Task: estimate the ML-r²SCAN+U on a learned potential's paths result for diffusion of interstitial Sr in melilite-type Sr2CoGe2O7 (ion charge: 2, path: the easiest).
Answer: migration barrier 0.68 eV

Task: estimate the ML-DFT (r2SCAN) result for a (-131)-oriented surface of titanium nitride (Ti12N13) (space group P-1).
Answer: work function 2.91 eV